Machine-learning estimates, not calculations

estimated r2SCAN+rVV10 predicts that Pnma CoB(001) on R-3c ScBO3(10-11) (remark: this method failed a lab check: work of separation) has a separation work of 1.1 J m-2.